Output of a DFT surrogate for materials that may not exist

With ML-r2SCAN, quasi-harmonic to first order, we obtain for barium molybdate in I41/a a r2SCAN-calculated average linear thermal expansivity at T = 300 K of 11.9 10⁻⁶/K.
Calculations on Ca1 Ni5 P2 in Immm with ML-DFT (r2SCAN) yield a direction-averaged coefficient of linear thermal expansion (CLTE) at 300 K of 12.6 10⁻⁶/K.